formula & space group & system & functional & remark & result \\
\hline
tetragonal PtTl$_{2}$SiS$_{4}$ & I4/mcm, no. 140 & - & ML-DD-r2SCANH with spin-orbit coupling & - & predicted band gap 1.48 eV \\
orthorhombic Hf$_{2}$Al$_{2}$Ba$_{2}$O$_{9}$ & Pbcn, no. 60 & Hf-on-Al antisite (Hf$_{Al}$) & ML-hybrid DFT (HSE06) & further charges may be stable & transition level above valence band (+1/0) 5.57 eV \\